# ML estimates for possibly hypothetical materials

compound & space group & functional & result \\
\hline
In$_{3}$Mo$_{2}$GeC$_{4}$ & P6$_{3}$/mmc & ML-r²SCAN & Young modulus 147 GPa \\
Ag5Zn2Mg2 & P-1 & ML-r²SCAN & Im ε$_{inter}$ at ħω = 2 eV 11.5 \\
Y$_{3}$Sr$_{2}$Sb$_{3}$O$_{14}$ & R$\bar{3}$m & ML-r²SCAN & predicted energy gap including spin-orbit interaction 3.39 eV \\
Cs$_{6}$Sr$_{2}$Cd$_{3}$Cl$_{16}$ & Cc & ML-r²SCAN+rVV10 shifted to the HSE06 gap & RI at 589 nm 1.71 \\
Mg$_{2}$IrCu$_{2}$ & C2/c & ML-r²SCAN & reflectance (λ = 633 nm) 59.1 % \\
Ag$_{2}$Ga$_{2}$Se$_{3}$O & C2 & ML-r²SCAN & incompressibility K 59 GPa \\
TiGeO4 & Cmmm & ML-r²SCAN & elastic constant C$_{66}$ 57.5 GPa \\
LaCuSe$_{3}$ & Pbcm & ML-r²SCAN & predicted direct band gap 0.55 eV \\
SbAcUO$_{6}$ & P$\bar{3}$1c & ML-r²SCAN & ΔE to next VB (same spin) 0.023 eV \\
PdGeBa$_{2}$ & P$\bar{3}$m1 & ML-r²SCAN & elastic constant C$_{12}$ 25 GPa \\
C$_{12}$H$_{16}$I$_{3}$KMnS$_{15}$ & P1 & ML-r²SCAN+U+rVV10 shifted to the HSE06 gap & direct-transition absorption onset at α = 1 × 10⁴ cm⁻¹ 2.07 eV \\
FrCr(CO$_{3}$)$_{2}$ & R$\bar{3}$ & ML-r²SCAN+U shifted to the HSE06 gap & index of refraction for c-polarized light (589 nm) 1.61 \\
La$_{2}$CoPdGe$_{4}$ & Amm2 & ML-r²SCAN & ρλ 23.8 ×10⁻¹⁶ Ω m² \\
Ca$_{6}$Pd$_{5}$Sn & Immm & ML-r²SCAN & T$_{Debye}$ 241 K \\
Ca$_{9}$Bi$_{3}$C$_{2}$(10$\bar{1}$0) surface & P$\bar{3}$m1 & ML-r²SCAN+rVV10 & scalar surface stress ½ Tr f (positive if tensile) 0.42 N/m \\
Ba$_{2}$Sr$_{3}$F$_{4}$ & P2$_{1}$/c & ML-r²SCAN & resistivity × MFP along the best axis 58.4 ×10⁻¹⁶ Ω m² \\